Estimates for ideal, clean interfaces

Task: estimate the ML-estimated r²SCAN+rVV10 result for P4/mmm FePd(001) on I-4 Ni3P(110).
Answer: work of separation 3.84 J/m^2

Task: estimate the ML-estimated r²SCAN+rVV10 result for FeF2(101) on a SrMg2N2(10-11) substrate.
Answer: work of separation 1.39 J/m^2

Task: estimate the ML-estimated r²SCAN+rVV10 result for Zr(0001) on top of TaSi2(0001) (remark: this method has passed no lab check, and failed one on pairs that react).
Answer: work of separation 4.39 J/m^2

Q: What does ML-estimated r²SCAN+rVV10 give for TiSi2(001) (Cmcm) on a Hf2S(10-12) substrate?
A: The work of separation is 3.35 J/m^2.

Task: estimate the ML-estimated r²SCAN+rVV10 result for Ti3SiC2(0001) on a 6H SiC(0001)B substrate (remark: this method failed a lab check: work of separation).
Answer: work of separation 6.31 J/m^2

Q: What does ML-estimated r²SCAN+rVV10 give for SiTe2(0001) on a Nb3S4(10-10) substrate?
A: The work of separation is 1.46 J/m^2.

Q: What does ML-estimated r²SCAN+rVV10 give for LaSn3(110) on a Ta2GaC(0001) substrate?
A: The work of separation is 2.82 J/m^2.

Task: estimate the ML-estimated r²SCAN+rVV10 result for Ta3AlC2(0001) on a MgRh2O4(111) substrate (remark: this method failed a lab check: work of separation).
Answer: work of separation 4.03 J/m^2

Task: estimate the ML-estimated r²SCAN+rVV10 result for ZrTe3(001) on a rhombohedral BaTiO3(11-20) substrate (remark: this method failed a lab check: work of separation).
Answer: work of separation 0.44 J/m^2

Q: What does ML-estimated r²SCAN+rVV10 give for ZrGe(110) on an IrSi(101) substrate?
A: The work of separation is 2.89 J/m^2.

Q: What does ML-estimated r²SCAN+rVV10 give for I-42d CuPN2(101) on P4/nmm BiOI(001)?
A: The work of separation is 0.42 J/m^2.

Q: What does ML-estimated r²SCAN+rVV10 give for Ir(111) on top of V2C(110) (remark: this method has passed no lab check, and failed one on pairs that react)?
A: The work of separation is 5.31 J/m^2.

Q: What does ML-estimated r²SCAN+rVV10 give for P-6m2 NbN(10-10) on I4/mmm Y2BiO2(001)?
A: The work of separation is 2.93 J/m^2.

Q: What does ML-estimated r²SCAN+rVV10 give for TaSi2(0001) on a BaSnO3(100) substrate (remark: this method failed a lab check: work of separation)?
A: The work of separation is 2.09 J/m^2.

Q: What does ML-estimated r²SCAN+rVV10 give for Hf3AlN(001) on a Pt2Si(112) substrate?
A: The work of separation is 3.66 J/m^2.

Q: What does ML-estimated r²SCAN+rVV10 give for TiSb2(110) on a BeSiN2(100) substrate (remark: this method failed a lab check: work of separation)?
A: The work of separation is 1.85 J/m^2.